Within ML-HSE06 hybrid DFT, trigonal Ca3BiRu2O9 [P-3m1, #164] is found to have a predicted band gap of 0.08 eV.
Within ML-r2SCAN meta-GGA, cubic Y4C3(110) [I-43d, #220] (from the bulk band edges) is found to have an ionization energy of 3.21 eV.
Within ML-HSE06 hybrid DFT, cubic PbIn2O4 [I-43m, #217] is found to have a static dielectric constant of 14.9.
orthorhombic Mo3Cu5 [Amm2, #38] was studied in ML-r2SCAN meta-GGA, where its plasma frequency equals 4.12 eV.